Rough figures, taken from calculations and perturbed at random.

Evaluating the binding energy of the complex (EF = Ev + Eg/2, energy released on pairing) for the O_S-Re_W complex in 2H-WS2 (remark: the donor level of Re_W is probably too deep) with approximate HSE06 gives about -0.7 eV.
Next is Sn on Si's site next to interstitial Li in alpha-quartz SiO2 (P3221) (remark: the host may rearrange around Sn_Si–Li_i(-1); the host may rearrange around Li_i(-1)), where approximate r2SCAN puts the binding energy of the complex (Sn_Si[0] + Li_i[−] → (Sn_Si–Li_i)[−], energy released on pairing) at 3.91 eV.
For the binding energy of the complex (C_S[−] + V_S[0] → (C_S–V_S)[−], energy released on pairing) for the C_S-V_S complex in 2H-WS2, the approximate HSE06 value is about 1.0 eV.
The approximate HSE06 data give the binding energy of the complex (P_Se[−] + V_W[−] → (P_Se–V_W)[2−], energy released on pairing) for the P_Se-V_W complex in 2H-WSe2 (P6_3/mmc) (remark: P_Se–v_W can rearrange into a lower defect) as -0.20 eV.
In approximate PBE0, the binding energy of the complex (F_O[+] + F_O[+] → (F_O–F_O)[2+], energy released on pairing) associated with the F_O-F_O complex in monoclinic ZrO2 (P2_1/c) is about -0.41 eV.
As for Si on Hf's site next to Zr on Hf's site in HfO2 (Pca21), the binding energy of the complex (Si_Hf[0] + Zr_Hf[0] → (Si_Hf–Zr_Hf)[0], energy released on pairing) with approximate r2SCAN comes out at 0.19 eV.
The approximate HSE06 prediction for the binding energy of the complex (C_i[+] + F_i[−] → (C_i–F_i)[0], energy released on pairing) of the C_i-F_i complex in 4H-SiC (P6_3mc) (remark: the host may rearrange around C_i–F_i(0)) is 1.5 eV.
Our approximate PBE0 estimate of the binding energy of the complex (Ta_Hf[3−] + Y_Hf[−] → (Ta_Hf–Y_Hf)[4−], energy released on pairing) for Ta on Hf's site next to Y on Hf's site in HfO2 (Pca21) (remark: some electrons of Ta_Hf–Y_Hf(-4) may be the host's own; some electrons of Ta_Hf(-3) may be the host's own) is about -0.3 eV.
Note on the Ag_Zn-Mg_Zn complex in ZnO: binding energy of the complex (Ag_Zn[−] + Mg_Zn[0] → (Ag_Zn–Mg_Zn)[−], energy released on pairing) with approximate PBE0 is 0.28 eV.
Approximate HSE06 | the Y_Hf-Zr_Hf complex in HfO2 (Pca2_1) | binding energy of the complex (Y_Hf[−] + Zr_Hf[0] → (Y_Hf–Zr_Hf)[−], energy released on pairing) | -0.1 eV
The binding energy of the complex (Ga_Al[0] + Ge_Al[+] → (Ga_Al–Ge_Al)[+], energy released on pairing) for the Ga_Al-Ge_Al complex in AlN, according to approximate PBE0, is -0.10 eV.
The table lists the approximate r2SCAN binding energy of the complex (Nb_Sn[+] + Sb_Sn[+] → (Nb_Sn–Sb_Sn)[2+], energy released on pairing) for the Nb_Sn-Sb_Sn complex in rutile SnO2 as -0.59 eV.
Q: What is the approximate HSE06 binding energy of the complex (B_Si[−] + V_Si[0] → (B_Si–V_Si)[−], energy released on pairing) for the B_Si-V_Si complex in zinc-blende SiGe (ordered alloy phase) (remark: B_Si–v_Si can rearrange into a lower defect; B_Si(-1) can rearrange into a lower defect)? A: -0.3 eV.
